The room-temperature ML-estimated volume per atom of MoCuLiHO5 is 11.13 Å^3.
The ML-estimated band gap of Ga7Eu3CsTe14 has a value of 1.38 electron volts.
The ML-estimated highest optical mode frequency of Cu3SO3F equals 930 cm^-1.
For Fe1.92Sc0.08GeO4: ML-estimated energy gap ≈ 2.94 eV
Note that the room-temperature ML-estimated forbidden gap of Ag0.85Na0.15Cd2AlS4 is 2.8 eV.